Compound & Functional & Remark & Φ$_{Bn}$ [eV] \\
\hline
MoO$_2$ (100) [P4$_2$/mnm]/TeO$_3$ (0001) [R-3c] contact, coincidence cell 2 & ML-r²SCAN+rVV10 with HSE06 band edges & this method failed a lab check & -0.01 \\
Bi (0001) [R-3m]/RhN (110) [F-43m] contact & ML-r²SCAN+rVV10 with HSE06 band edges & this method failed a lab check & 0.56 \\
Co (0001) [P6$_3$/mmc]/CaF$_2$ (111) [Fm-3m] contact & ML-r²SCAN+rVV10 with HSE06 band edges & this method failed a lab check & 3.53 \\
Cr$_2$AlC (0001) [P6$_3$/mmc]/LaAlO$_3$ (11-20) [R-3c] contact & ML-r²SCAN+rVV10 with HSE06 band edges & this method failed a lab check & 1.21 \\
Ru (10-10) [P6$_3$/mmc]/PbTiO$_3$ (100) [Pm-3m] contact & ML-r²SCAN+rVV10 with HSE06 band edges & this method failed a lab check & 0.53 \\
ZrGe$_2$ (010) [Cmcm]/CaTe (100) [Fm-3m] contact & ML-r²SCAN+rVV10 with HSE06 band edges & this method failed a lab check & 0.49 \\
CuAu (110) [P4/mmm]/BaCO$_3$ (100) [Pnma] contact & ML-r²SCAN+rVV10 with HSE06 band edges & this method failed a lab check & 3.12 \\
Ni$_2$Si (100) [Pnma]/TiS$_3$ (001) [P2$_1$/m] contact & ML-r²SCAN+rVV10 with HSE06 band edges & this method failed a lab check & 0.21 \\